Rough figures, taken from calculations and perturbed at random

## monoclinic HfO<sub>2</sub>, N–N complex (N<sub>O</sub>–N<sub>O</sub>)
approximate HSE06 results
pair binding energy (positive if bound) for neutral defects: 0.77 eV